Estimates for ideal, clean interfaces

- orthorhombic Ti$_{6}$Ge$_{5}$ (010)/orthorhombic CoB (210): ML-predicted r²SCAN+rVV10 work of separation 2.96 J m-2